Calculated results with some random noise added

wurtzite AlN (space group P63mc), C on N's site next to O on N's site | approximate HSE06 | Ec − ε(+/0) 4.42 eV